Estimates for ideal, clean interfaces

At the estimated r²SCAN+rVV10 level, the NiS(112̄0) (R3m)/Pt₂Si(112) (I4/mmm) interface shows a separation work of 1.7 J m-2.

At the estimated r²SCAN+rVV10 level, the WC(101̄0) (P6̄m2)/LiZn(100) (Fd3̄m) interface shows a separation work of 2.6 J m-2.